| formula | space group | case | theory | remark | result |
|---|---|---|---|---|---|
| non-crystalline Ta58B25Co17 | - | - | ML-r2SCAN | a learned potential made the glass; the modulus is about 15% above a fully relaxed glass's | Young's modulus 208 GPa |
| manganese scandium indium oxide Mn2ScInO6 | R3, No. 146 | - | ML-r2SCAN+U | - | predicted band gap 0.67 eV |
| zirconium palladium germanide ZrPd2Ge2 | P4/nmm, No. 129 | (112)-oriented surface | ML-r2SCAN | - | work function 4.52 eV |
| SiO2/HfO2 (amorphous, oxide dipole layer with Pb/Ra = 75/25) | - | - | ML-r2SCAN | a learned potential made the glass; this method failed a lab check; the HfO2 is largely crystalline | threshold shift -1.124 V |
| TiC (100)/AlGa3N4 (010) [wurtzite (11-20)] | - | - | ML-r2SCAN+rVV10 with HSE06 band edges | this method failed a lab check | electron barrier 1.61 eV |
| crystalline W3Al on amorphous ZrO2 with 4.5 O/nm² between them | - | - | ML-r2SCAN | a learned potential made the glass | unrelaxed work of separation 3.43 J/m² |
| B dissolved in Ru at 600 K | - | - | ML-r2SCAN | - | free energy of segregation to grain boundaries -1.66 eV |
| Cr | Im-3m, No. 229 | single germanium impurity atom | ML-r2SCAN | - | heat of solution from its element 0.01 eV |